Neural-network predictions for possibly hypothetical materials:

Task: estimate the ML-r²SCAN+rVV10 result for GaInZrTe3 [P21/m].
Answer: speed of sound (transverse waves) 1.61 km/s

Task: estimate the ML-r2SCAN meta-GGA result for Fe3Cr3Si2 [R32, No. 155].
Answer: speed of sound (transverse waves) 4.22 km/s

Q: What does ML-r2SCAN meta-GGA give for HfIrTe [F-43m, No. 216]?
A: The speed of sound (transverse waves) is 1.80 km/s.

Q: What does ML-r2SCAN meta-GGA give for Re6AlGe [P4/mmm, No. 123]?
A: The speed of sound (transverse waves) is 2.80 km/s.

Task: estimate the ML-r2SCAN meta-GGA result for Ca2Rh6B [Fm-3m, No. 225].
Answer: speed of sound (transverse waves) 2.77 km/s

Q: What does ML-r²SCAN+rVV10 give for Ge3As2Te6 [Pbcm, No. 57]?
A: The speed of sound (transverse waves) is 1.62 km/s.

Q: What does ML-r2SCAN meta-GGA give for CsBi2VO6 [P21/m, No. 11]?
A: The speed of sound (transverse waves) is 1.60 km/s.

Task: estimate the ML-r2SCAN meta-GGA result for La3Ga2RhPt6 [R-3m, No. 166].
Answer: speed of sound (transverse waves) 2.08 km/s

Q: What does ML-r²SCAN+rVV10 give for Sr8As4OI2 [I4/mmm, No. 139]?
A: The speed of sound (transverse waves) is 2.40 km/s.

Task: estimate the ML-r2SCAN meta-GGA result for Mg15Pt [Pm].
Answer: speed of sound (transverse waves) 2.89 km/s

Q: What does ML-r2SCAN meta-GGA give for BaPd2InS [P4/nmm]?
A: The speed of sound (transverse waves) is 1.79 km/s.

Q: What does ML-r2SCAN meta-GGA give for HfZn2Pd4Mg4 [Pm]?
A: The speed of sound (transverse waves) is 2.06 km/s.